Surrogate-model predictions for possibly hypothetical materials (not first-principles results)

ML-DFT (r2SCAN) predicts that the (Hf_Si + Si_Hf) defect complex in Hf3Si [Pm-3n, No. 223] (charge: 0) has a formation energy of a close antisite pair of 1.54 eV.
ML-r²SCAN+rVV10 predicts that Sb and Zn on each other's sites in CaZn2Sb2 [Pnma] (charge: 0) has a formation energy of a close antisite pair of 2.31 eV.
ML-r²SCAN+rVV10 predicts that Mg and Zn on each other's sites in MgZnTe2 [I-42d] (charge: 0) has a formation energy of a close antisite pair of 0.00 eV.
ML-DFT (r2SCAN) predicts that the (B_Ge + Ge_B) defect complex in Ba3Ge2B6O16 [P-1, No. 2] (charge: 0) has a formation energy of a close antisite pair of 0.89 eV.
ML-DFT (r2SCAN) predicts that In and Sr on each other's sites in SrIn2SnN4 [P3121] (charge: 0) has a formation energy of a close antisite pair of 2.61 eV.
ML-DFT (r2SCAN) predicts that the (Ni_Nb + Nb_Ni) defect complex in NbNi2 [Pnma, No. 62] (charge: 0) has a formation energy of a close antisite pair of 1.59 eV.
ML-DFT (r2SCAN) gives the (Pt_Ca + Ca_Pt) defect complex in Pt4HgDy4Ca3 [P4/mmm, No. 123] (charge: 0) a formation energy of a close antisite pair of 2.64 eV.
ML-DFT (r2SCAN) predicts that the (Pt_Zn + Zn_Pt) defect complex in Sn2ZnPtBa [P4/nmm, No. 129] (charge: 0) has a formation energy of a close antisite pair of 0.55 eV.
ML-DFT (r2SCAN) predicts that the (Hf_Ge + Ge_Hf) defect complex in HfGe3O8 [P2/c, No. 13] (charge: 0) has a formation energy of a close antisite pair of 0.19 eV.
ML-DFT (r2SCAN) gives the (Sr_Na + Na_Sr) defect complex in SrNaAs [P4/nmm, No. 129] (charge: 0) a formation energy of a close antisite pair of 1.13 eV.
ML-DFT (r2SCAN) gives the (Y_Sn + Sn_Y) defect complex in SnAgYS3 [Pnma, No. 62] (charge: 0) a formation energy of a close antisite pair of 1.15 eV.
ML-DFT (r2SCAN) gives the (Ag_Sn + Sn_Ag) defect complex in Sn3AgTi5 [P6_3/mcm, No. 193] (charge: 0) a formation energy of a close antisite pair of 0.94 eV.
ML-DFT (r2SCAN) predicts that Sn and Sc on each other's sites in ScFeSn [F-43m] (charge: 0) has a formation energy of a close antisite pair of 2.29 eV.
ML-DFT (r2SCAN) predicts that the (Ir_Sr + Sr_Ir) defect complex in IrSr4O6 [R-3c, No. 167] (charge: 0) has a formation energy of a close antisite pair of 2.98 eV.
ML-DFT (r2SCAN) gives the (Y_Sn + Sn_Y) defect complex in SnYLa2 [P4/mmm, No. 123] (charge: 0) a formation energy of a close antisite pair of 1.27 eV.
ML-DFT (r2SCAN) predicts that Al and Hf on each other's sites in AlHf3N4 [Pm-3m] (charge: 0) has a formation energy of a close antisite pair of -0.68 eV.